{"compound": "ZrO₂–crystalline Ta₃MoN₄ interface", "method": "ML-r²SCAN", "remark": "a learned potential made the glass", "unrelaxed interfacial separation energy per unit area [J/m^2]": 1.45}